{"compound": "Ag3InP7", "space_group": "P21/m", "method": "ML-DFT (r2SCAN)", "cohesive energy per atom [eV atom⁻¹]": 3.26}
{"compound": "GaTi₂Zn₃", "space_group": "#25", "method": "ML-DFT (r2SCAN)", "unscreened Drude ħω_p [eV]": 3.09}
{"compound": "bismuth orthoniobate (BiNbO₄)", "space_group": "#12", "method": "ML-r2SCAN+U shifted to the HSE06 gap", "estimated onset energy in excess of the band gap Eg [eV]": 0.502}
{"compound": "NdHg(110)/MgTe₂O₅(001) interface", "method": "ML-r2SCAN+rVV10 with HSE06 band edges", "remark": "this method failed a lab check; 4f levels left out", "p-SBH [eV]": 2.10}
{"compound": "H₆Li₄N₂STe", "space_group": "#1", "method": "ML-DFT (r2SCAN)", "cohesive energy per atom [eV atom⁻¹]": 3.20}
{"compound": "Al₂Cu₃Ga", "space_group": "#59", "method": "ML-DFT (r2SCAN)", "average volume per atom [Å³/atom]": 13.2}
{"compound": "GaMoTc", "space_group": "#107", "method": "ML-DFT (r2SCAN)", "imaginary part of the interband dielectric function at 0.5 eV": 20.4}
{"compound": "Cu₂O₃Zr", "space_group": "#14", "method": "ML-DFT (r2SCAN)", "mass per unit volume [g cm⁻³]": 5.81}
{"compound": "Ag₄Bi₃Co₄Fe₉O₃₅Yb₃", "space_group": "#35", "method": "ML-DFT (r2SCAN)", "transport spin polarization Pt [%]": 69}
{"compound": "Cr₂Ga₂Pt₃Rh₉", "space_group": "#12", "method": "ML-DFT (r2SCAN)", "zero-point vibrational energy [meV atom⁻¹]": 30.2}
{"compound": "PdSn3 on α-Ga2O3(0001)", "method": "ML-r2SCAN with HSE06 band edges", "remark": "this method failed a lab check", "p-SBH [eV]": 3.17}
{"compound": "Ag₁₂AlLaPd₈", "space_group": "#65", "method": "ML-DFT (r2SCAN)", "smallest intraband plasma frequency [eV]": 3.71}